ML-r2SCAN+U gives Ba2CaCoSb2F14 [C2/c, no. 15] an energy separation to the next valence band of the same spin of 0.00 eV.

ML-r2SCAN+U predicts that SrNiVF6 [C2/c, no. 15] has an energy separation to the next valence band of the same spin of 0.00 eV.